ML-DFT (r2SCAN) predicts that Ca3HgN3 in R-3 (remark: without LO-TO splitting) has a highest zone-center phonon of 681 cm-1. an ML model of a dielectric-dependent hybrid + spin-orbit coupling gives LaScO3/Sr0.5Pb0.5Zr0.25Sn0.75O3 on SrHf0.5Ge0.5O3(001) (remark: this method failed a lab check) a hole barrier from the first layer into the second of -0.51 eV.